A fitted model's guesses for materials that may not exist (not simulated directly):

With an ML model of a dielectric-dependent hybrid with spin–orbit coupling, we obtain for Ba0.5Sr0.5Hf0.25Sn0.75O3/CaSnO3 on AgNbO3(001) (remark: this method failed a lab check) a valence band discontinuity ΔEv (positive if higher in Ba0.5Sr0.5Hf0.25Sn0.75O3) of 0.14 eV. Calculations on the SrZr0.5Ti0.5O3/lanthanum gallate heterojunction (substrate: KNb0.25Sb0.75O3(001)) with an ML model of a dielectric-dependent hybrid with spin–orbit coupling (remark: this method failed a lab check) yield a valence band discontinuity ΔEv (positive if higher in SrZr0.5Ti0.5O3) of -0.11 eV. With an ML model of a dielectric-dependent hybrid with spin–orbit coupling, we obtain for Sr0.5Ca0.5TiO3/NaSbO3 on PbSnO3(001) (remark: this method failed a lab check) a valence band discontinuity ΔEv (positive if higher in Sr0.5Ca0.5TiO3) of 0.75 eV. With an ML model of a dielectric-dependent hybrid with spin–orbit coupling, we obtain for SrZr0.5Hf0.5O3/PbTiO3 on K0.5Ag0.5NbO3(001) (remark: this method failed a lab check) a valence band discontinuity ΔEv (positive if higher in SrZr0.5Hf0.5O3) of -1.56 eV.